compound; theory; Schottky barrier to the conduction band [eV]
Cr(110) on GeO2(0001) (quartz structure); ML-r2SCAN+rVV10 with HSE06 band edges; 0.93
Sn(100) on BaO(110) (rock salt structure); ML-r2SCAN+rVV10 with HSE06 band edges; 0.42